At the ML-r2SCAN level, Sr2Y2Ge2O (space group I4/mmm) shows a transverse sound speed of 3.0 km/s. According to ML-r2SCAN, rhombohedral ThNiRhAl2 (space group R3) has a transverse sound speed of 2.3 km/s. At the ML-r2SCAN level, triclinic Ta4WMg5 (space group P1) shows a transverse sound speed of 2.3 km/s. According to ML-r2SCAN, CaCd3Al2 (space group P6/mmm) has a transverse sound speed of 2.4 km/s. At the ML-r2SCAN level, InY3Si8 (space group P-4m2) shows a transverse sound speed of 2.8 km/s. At the ML-r²SCAN+rVV10 level, Zr5Te3PbSe2 (space group P4/mmm) shows a transverse sound speed of 2.2 km/s. According to ML-r2SCAN, CuCd(SeO3)2 (space group P21/c) has a transverse sound speed of 2.1 km/s. According to ML-r2SCAN, LiCrGeO4 (space group P4122) has a transverse sound speed of 4.3 km/s. At the ML-r2SCAN level, monoclinic Y3Mg2Zn4 (space group C2/m) shows a transverse sound speed of 2.7 km/s. According to ML-r2SCAN, tetragonal Zr2Pd3Ag (space group P4mm) has a transverse sound speed of 2.4 km/s. According to ML-r2SCAN, tetragonal ZrRhAg2 (space group P4/nmm) has a transverse sound speed of 2.1 km/s. According to ML-r2SCAN, orthorhombic CaCu2AlS4 (space group Cmce) has a transverse sound speed of 2.7 km/s. At the ML-r²SCAN+rVV10 level, triclinic Sr(HSeO3)2 (space group P-1) shows a transverse sound speed of 2.2 km/s. According to ML-r2SCAN, orthorhombic Pr4Au2O9 (space group Pbcn) has a transverse sound speed of 2.5 km/s. At the ML-r²SCAN+rVV10 level, tetragonal Zn2InCuGe10Te16 (space group I-42m) shows a transverse sound speed of 1.7 km/s. At the ML-r2SCAN level, rhombohedral Hf3Zn2 (space group R-3m) shows a transverse sound speed of 2.2 km/s.